{"formula": "Hf3Si2 on BP(001)", "xc": "ML-r2SCAN with HSE06 band edges", "remark": "this method failed a lab check", "electron barrier [eV]": 0.93}
{"formula": "interface between Ti3SiC2 and 6H-SiC (000-1)", "xc": "ML-r2SCAN with HSE06 band edges", "remark": "this method failed a lab check", "electron barrier [eV]": 0.23}
{"formula": "interface between Re3B and CdZnTe2 (001)", "xc": "ML-r2SCAN with HSE06 band edges", "remark": "this method failed a lab check", "electron barrier [eV]": 0.88}
{"formula": "interface between ZrNi2Si2 and 3C-SiC (100)", "xc": "ML-r2SCAN with HSE06 band edges", "remark": "this method failed a lab check", "electron barrier [eV]": 0.55}